CoPdSnF6 (space group P-31c)
functional: ML-r2SCAN+U and HSE06
ε_ion: 11

orthorhombic Na3B6O10Cl (space group P212121)
functional: ML-r2SCAN meta-GGA
ε_ion: 3.2

monoclinic GePb2S4O16 (space group P21/c)
functional: ML-r2SCAN+U and HSE06
ε_ion: 12

orthorhombic SrRuH8 (space group P212121)
functional: ML-r2SCAN meta-GGA
ε_ion: 8

cubic Cs4O3 (space group P-43m)
functional: ML-r2SCAN and r2SCAN+rVV10
ε_ion: 8

tetragonal PrBi2O4Br (space group P4/mmm)
functional: ML-r2SCAN meta-GGA
ε_ion: 23

monoclinic Ba2Sb7Br (space group P21/m)
functional: ML-r2SCAN and r2SCAN+rVV10
ε_ion: 8

orthorhombic CuTa2O7F (space group Cmmm)
functional: ML-r2SCAN and HSE06
ε_ion: 47

KSrBP2O8 (space group Cc)
functional: ML-r2SCAN meta-GGA
ε_ion: 4.2

CoMgO2 (space group R-3m)
functional: ML-r2SCAN meta-GGA
ε_ion: 8

trigonal LuAl3O6 (space group P-3m1)
functional: ML-r2SCAN meta-GGA
ε_ion: 8

monoclinic Ca5ZnTe6 (space group C2/m)
functional: ML-r2SCAN and HSE06
ε_ion: 11

monoclinic Na2ScTiS4 (space group P2/m)
functional: ML-r2SCAN meta-GGA
ε_ion: 12

monoclinic Mn2VBiO6 (space group P21/c)
functional: ML-r2SCAN+U and HSE06
ε_ion: 38

orthorhombic Tb3GaS6 (space group Cmc21)
functional: ML-r2SCAN meta-GGA
ε_ion: 7

orthorhombic DyCoO3 (space group Pnma)
functional: ML-r2SCAN+U
ε_ion: 9